# Output of a DFT surrogate for known or invented materials (not first-principles results)

Task: estimate the ML-r2SCAN+rVV10 result for Ga7As3O18 in P2/m.
Answer: bulk elastic modulus 197 GPa

Q: What does ML-r2SCAN give for the (11-20) surface plane of La$_3$AsTe$_3$ in R3c, #161?
A: The ionization potential (IP) is 4.82 eV.

Task: estimate the ML-r2SCAN result for Tc$_4$N in P-6m2, #187.
Answer: average linear thermal expansivity at room temperature 6.4 ×10⁻⁶ K⁻¹

Q: What does ML-r2SCAN+rVV10 give for Ba$_4$As$_2$O (001) on Al (100) (remark: this method failed a lab check)?
A: The ideal work of separation is 0.90 J/m².

Task: estimate the ML-r2SCAN result for Ti$_6$Cr$_3$Ag$_2$Ge$_3$P$_2$O$_{33}$ in R32, #155.
Answer: enthalpy of formation -2.32 eV/atom

Q: What does ML-r2SCAN+rVV10 with HSE06 band edges give for I41md NbP(001) on Pnma Sr3SiO(010) (remark: this method failed a lab check)?
A: The n-type barrier height is 0.73 eV.

Q: What does ML-r2SCAN+rVV10 with HSE06 band edges give for an In-on-Ge substitution in ordered GeSe$_{0.5}$S$_{0.5}$ in P2$_1$/m, #11 (at the chemical potential limit most favorable to the defect) (remark: further charges may be stable)?
A: The ΔH$_f$ (E$_F$ = E$_{VBM}$ + E$_g$/2) is 0.63 eV.

Task: estimate the ML-r2SCAN+rVV10 result for the TaC (100)/monolayer MoTe$_2$ contact.
Answer: unrelaxed W$_{sep}$ 0.81 J/m²

Q: What does ML-r2SCAN+rVV10 give for the (001) surface of KNa2YBr6 in I4/mcm?
A: The ionization potential (IP) is 6.58 eV.

Q: What does ML-r2SCAN give for PdCuSeGa in Pm, #6?
A: The ħω_p is 3.91 eV.

Q: What does ML-r2SCAN give for the (10-12) surface of AlMo3 in P3m1?
A: The surface energy σ is 2.92 J/m².

Task: estimate the ML-r2SCAN+rVV10 result for Re(0001) on ReO3(110) (rhenium trioxide structure) (remark: this method failed a lab check).
Answer: ideal work of separation 1.76 J/m²

Q: What does ML-r2SCAN give for PtBe2Al4 in Cmcm?
A: The estimated VBM–CBM gap is 0.00 eV.

Task: estimate the ML-r2SCAN+U+rVV10 result for BeFe$_2$Br$_8$ in P1, #1.
Answer: electron effective mass 29 m_e

Task: estimate the ML-HSE06 + spin-orbit coupling result for the junction between Ge and AlGaAs (Al fraction 0.3125) grown on Hg$_{0.1875}$Cd$_{0.8125}$S(110) (remark: this method failed a lab check).
Answer: electron barrier from the first layer into the second layer 0.31 eV

Task: estimate the ML-r2SCAN result for the interface between Zr$_2$Cu and 6H-SiC (0001).
Answer: interface energy 0.85 J/m²

Q: What does ML-r2SCAN+rVV10 give for indium tin zinc oxide glass (Sn/(In+Sn+Zn) = 0.15, Zn/(In+Sn+Zn) = 0.15) (remark: a learned potential made the glass)?
A: The formation energy relative to the pure elements is -1.75 eV/atom.

Task: estimate the ML-r2SCAN+rVV10 result for SnSe$_5$ in C2, #5.
Answer: isotope-pure κ$_{ph}$ at room temperature, averaged over directions (BTE, r2SCAN) 2.12 W/(m·K)

Q: What does ML-r2SCAN give for Ge and Co on each other's sites in Sr8MnCo7Ge8 in Imm2 (charge: 0)?
A: The formation energy of a close antisite pair is 1.33 eV.

Q: What does ML-r2SCAN+rVV10 with HSE06 band edges give for the interface between Mg (0001) and LiCl (110) (rock salt type)?
A: The n-type barrier height is 3.32 eV.

Q: What does ML-r2SCAN give for Y$_4$ScPd$_5$ in P4/mmm, #123?
A: The estimated VBM–CBM gap is 0.00 eV.

Q: What does ML-r2SCAN give for CrMoS$_6$ in R3, #146?
A: The m$_h$* is 2.32 m_e.

Task: estimate the ML-r2SCAN+rVV10 result for Ba2NbPF12 in R-3m.
Answer: estimated VBM–CBM gap 3.36 eV

Task: estimate the ML-RPBE result for the (100) surface of ErHf4TaS4 in P4/m.
Answer: RPBE adsorption energy of C 1.60 eV

Task: estimate the ML-r2SCAN result for Al$_2$Sn$_4$Mo$_6$IrPt$_2$ in P4mm, #99.
Answer: ħω_p 3.01 eV

Q: What does ML-r2SCAN+rVV10 give for the (010) surface plane of YInS$_3$ in Cm, #8?
A: The ionization potential (IP) is 6.12 eV.

Task: estimate the ML-r2SCAN+rVV10 with HSE06 band edges result for interstitial Se in Tl2HfSe3 in P21/m (in the growth that favours it most) (remark: further charges may be stable).
Answer: ΔH$_f$ (E$_F$ = E$_{VBM}$ + E$_g$/2) 1.13 eV

Task: estimate the ML-r2SCAN result for the interface between HfW$_2$ and Si (111).
Answer: interface energy 0.26 J/m²

Task: estimate the ML-r2SCAN result for the (11-21) surface plane of PrAgIn in P-62m, #189.
Answer: r²SCAN adsorption energy of CO -1.39 eV

Task: estimate the ML-r2SCAN result for CaFe₂DyC₅ in P3̄m1 (remark: 4f levels left out).
Answer: estimated VBM–CBM gap 0.00 eV

Q: What does ML-r2SCAN give for amorphous P46Ir35Y19 oxide (remark: a learned potential made the glass)?
A: The low-frequency dielectric constant is 9.3.

Task: estimate the ML-HSE06 + spin-orbit coupling result for the junction between In$_{0.1875}$Al$_{0.125}$Ga$_{0.6875}$As and AlAs grown on AlAs(110) (remark: this method failed a lab check).
Answer: electron barrier from the first layer into the second layer 0.15 eV